amorphous Ga77Mo23 oxide was studied in ML-r2SCAN with HSE06's shift (remark: a learned potential made the glass; this method failed a lab check), where its estimated band gap energy by the Tauc method equals 3.9 eV.

Ba₂CsAtS₆ (R-3) was studied in ML-r²SCAN, where its formation energy equals -1.2 eV per atom.

AlInTeO₆ (P-31c) was studied in ML-r2SCAN+U and HSE06, where its electronic contribution to the dielectric constant equals 3.6.

GaAs/In0.25Al0.75P on AlAs0.8125P0.1875(001) was studied in ML-HSE06 + SOC (remark: this method failed a lab check), where its CBO (In₀.₂₅Al₀.₇₅P relative to GaAs) equals -0.1 eV.

Within ML-r²SCAN, CaSr₂P₂O₈ (R-3m) is found to have a static dielectric constant of 17.

Rb and Dy on each other's sites in DyRbO₂ (R-3m) (charge: 0) was studied in ML-r2SCAN+U, where its energy required to interchange two atoms on nearby lattice sites equals 3.0 eV.

Within ML-r²SCAN, the Bi–GaN(000-1) interface is found to have an interface energy per unit area of 1.5 J/m2.

Within ML-r2SCAN+U, ScCrNiWO8 (P1) is found to have an effective mass of holes of 6 m₀.

Within ML-r2SCAN, from the Fermi surface, CaGa5 (Cmcm) is found to have a mean intraband plasma frequency of 5.0 eV.

In₁₁YN₁₂ (Cm) was studied in ML-DD-RSH-CAM with spin-orbit coupling, where its estimated VBM–CBM gap equals 1.0 eV.

Within ML-r²SCAN, Ac₂Ba₅ (I4/mmm) is found to have an elastic shear modulus of 7 GPa.

Within ML-r²SCAN, TiNb2GePbO11 (Pca21) (remark: without LO-TO splitting) is found to have a highest phonon wavenumber at q = 0 (without LO–TO splitting) of 868 cm^-1.

O-site N in TaOI₂ (C2/m) was studied in ML-r2SCAN+rVV10 with HSE06 band edges (remark: further charges may be stable), where its (0/-) CTL above the VBM equals 0.6 eV.

Ti₁₆C₅N₂(001) (P-4m2) was studied in ML-r²SCAN, where its vacuum work function equals 3.7 eV.

BaLaCuTeSe2 (Cmcm) was studied in ML-r2SCAN+rVV10, where its effective mass of holes equals 0.8 m₀.

Within ML-r²SCAN, AlSi₂PSe₆ (R3) is found to have a bulk modulus of 21 GPa.